Compound; Symmetry; Case; Functional; Result
Tl3CdSbSe4; R3; absolute temperature 300 K; ML-r²SCAN+rVV10; monoisotopic lattice thermal conductivity 0.33 W/(m·K)
Na5PaMnS6; Ibam; absolute temperature 300 K; ML-r2SCAN; monoisotopic lattice thermal conductivity 1.62 W/(m·K)
ZrCoAs; F-43m; temperature: 300; ML-r2SCAN; isotropic average of the lattice thermal conductivity tensor at room temperature without isotopic disorder (phonon Boltzmann equation, r2SCAN meta-GGA) 24.3 W/(m·K)
MgV2O2F8; P-1; absolute temperature 300 K; ML-r²SCAN+rVV10; monoisotopic lattice thermal conductivity 1.98 W/(m·K)
AgCuBeGeS4; I-4; absolute temperature 300 K; ML-r²SCAN+rVV10; monoisotopic lattice thermal conductivity 2.72 W/(m·K)
Sr4BiV6MoO22; P1; absolute temperature 300 K; ML-r2SCAN; monoisotopic lattice thermal conductivity 1.60 W/(m·K)
Ba3Ca2Al6Te12S6; P-1; -; ML-r2SCAN; isotropic average of the lattice thermal conductivity tensor at room temperature without isotopic disorder (phonon Boltzmann equation, r2SCAN meta-GGA) 0.55 W/(m·K)
Rb3Pu3UTe3S14; P-1; absolute temperature 300 K; ML-r²SCAN+rVV10; monoisotopic lattice thermal conductivity 0.73 W/(m·K)
NdWO4Cl; P31m; absolute temperature 300 K; ML-r2SCAN; monoisotopic lattice thermal conductivity 1.99 W/(m·K)
I8AuTl3In8; R-3c; temperature: 300; ML-r2SCAN; isotropic average of the lattice thermal conductivity tensor at room temperature without isotopic disorder (phonon Boltzmann equation, r2SCAN meta-GGA) 0.252 W/(m·K)
Rb3(SH)S; P21/c; temperature: 300; ML-r²SCAN+rVV10; isotropic average of the lattice thermal conductivity tensor at room temperature without isotopic disorder (phonon Boltzmann equation, r2SCAN meta-GGA) 0.62 W/(m·K)
Cs2Cd3S4; P42/mcm; -; ML-r²SCAN+rVV10; isotropic average of the lattice thermal conductivity tensor at room temperature without isotopic disorder (phonon Boltzmann equation, r2SCAN meta-GGA) 0.95 W/(m·K)
Sn2TeSe; R3m; -; ML-r²SCAN+rVV10; isotropic average of the lattice thermal conductivity tensor at room temperature without isotopic disorder (phonon Boltzmann equation, r2SCAN meta-GGA) 1.19 W/(m·K)
LiCa5GeP9; P-1; at 300 K; ML-r²SCAN+rVV10; monoisotopic lattice thermal conductivity 3.21 W/(m·K)
LiInSiS4; Imma; -; ML-r2SCAN; isotropic average of the lattice thermal conductivity tensor at room temperature without isotopic disorder (phonon Boltzmann equation, r2SCAN meta-GGA) 4.7 W/(m·K)
Na3Nb2TeI9Br; P21/c; -; ML-r²SCAN+rVV10; isotropic average of the lattice thermal conductivity tensor at room temperature without isotopic disorder (phonon Boltzmann equation, r2SCAN meta-GGA) 0.36 W/(m·K)
BaMg2F6; Pnma; temperature: 300; ML-r2SCAN; isotropic average of the lattice thermal conductivity tensor at room temperature without isotopic disorder (phonon Boltzmann equation, r2SCAN meta-GGA) 2.62 W/(m·K)
BaAlP3Ir2Se3; R3m; -; ML-r²SCAN+rVV10; isotropic average of the lattice thermal conductivity tensor at room temperature without isotopic disorder (phonon Boltzmann equation, r2SCAN meta-GGA) 4.3 W/(m·K)
MgMoO4; Pbcn; absolute temperature 300 K; ML-r2SCAN; monoisotopic lattice thermal conductivity 4.0 W/(m·K)
Ca5BeCd3Cu4S11; Cc; temperature: 300; ML-r2SCAN; isotropic average of the lattice thermal conductivity tensor at room temperature without isotopic disorder (phonon Boltzmann equation, r2SCAN meta-GGA) 0.86 W/(m·K)
Ba2InOsO6; Fm-3m; at 300 K; ML-r2SCAN; monoisotopic lattice thermal conductivity 6.8 W/(m·K)
KYMg4Se4S2; P-3m1; temperature: 300; ML-r2SCAN; isotropic average of the lattice thermal conductivity tensor at room temperature without isotopic disorder (phonon Boltzmann equation, r2SCAN meta-GGA) 7.9 W/(m·K)
BaY2O4; C2/m; at 300 K; ML-r²SCAN+rVV10; monoisotopic lattice thermal conductivity 5.8 W/(m·K)
Ca2ZnSnO5; Cmc21; absolute temperature 300 K; ML-r2SCAN; monoisotopic lattice thermal conductivity 4.0 W/(m·K)